Estimated by a model fitted to DFT

At the ML-estimated HSE06 level, the Hf_Al substitutional defect with a single W atom replacing Al as its nearest neighbour in rhombohedral perovskite LaAlO3 (remark: shallow levels aren't counted) shows a ε(+2/+1) measured down from the conduction band edge of 0.98 eV.